Estimated by a model fitted to DFT

Formula, Symmetry, Case, Method, Result
polar orthorhombic HfO2, -, N-on-O substitution and the V_O defect side by side, surrogate HSE06, energy gain upon N_O(-1) + v_O(+2) → N_O–v_O(+1) 0.77 eV
Al2O3, C2/m, "P hopping via vacancies, θ-phase, on O's site, paired with a vacancy of O, charge -1", ML-predicted r2SCAN, migration enthalpy 4.37 eV